Machine-learning estimates, not calculations

[estimated r²SCAN+rVV10] Co(0001) [P6_3/mmc] on top of Bi2O2S(110) [Pnnm] (remark: this method failed a lab check: work of separation): ideal work of separation = 1.32 J m-2
[estimated r²SCAN+rVV10] Pnnm NiSb2(101) on F-43m ScPtSb(110) (remark: this method failed a lab check: work of separation): ideal work of separation = 1.5 J m-2
[estimated r²SCAN+rVV10] Pt(110) [Fm-3m] on top of TiIr3(111) [Pm-3m]: ideal work of separation = 4.42 J m-2
[estimated r²SCAN+rVV10] P42/mnm FeGa3(111) on R-3m RbLaS2(0001): ideal work of separation = 0.35 J m-2
[estimated r²SCAN+rVV10] CuAu3(100) [Pm-3m] on top of TiC(100) [Fm-3m]: ideal work of separation = 2.54 J m-2
[estimated r²SCAN+rVV10] Cmce LaOS(201) on I-4 InPS4(100): ideal work of separation = 0.38 J m-2
[estimated r²SCAN+rVV10] CoSi(100) [P2_13] on top of IrGe4(0001) [P3_121]: ideal work of separation = 2.75 J m-2
[estimated r²SCAN+rVV10] Al5C3N(0001) [P6_3/mmc] on top of AlSb(111)B [F-43m]: ideal work of separation = 0.81 J m-2